Estimates, from a fitted model

ML-estimated shear modulus [gigapascals]
CrPd3 64
Mn2MoNiO7 37
TiRu2 77
SeO 11
MoGeV 110
TiC0.56N0.44 200
Ce5CuSn3 26
Cu1.78Ga0.2Se0.8 25
RbGeTaO5 49
HoVNi 28
Ga0.27Si1.73Ti 110
Lu0.15Fe2.775Ca0.081Mg0.069Al1.9Si3O12 90
P7Au 30
Fe1.81Ni2.19 75
MnV2Cl12 7.0
GaCr2B2 (Cmmm) 140
Ga0.8Co6.32W0.528V0.352 90
Ge2As2O (Cmc21) 21
Fe5YbP2 65
Mo2CS 120
CaV4Si2HgO16 40
K3NdSe2O7 20
Br4Pd 7.2
KBaF3 19
Ba2RuS4 (I4/mmm) 22
Ti6AlSiAs4 80
SrCa 6.8
Ga5CuAg3Se10 21
Nb2GeSe 69
Mg3Ga2Si3O12 80
Bi3ZnInS7 21
MnNb2C 100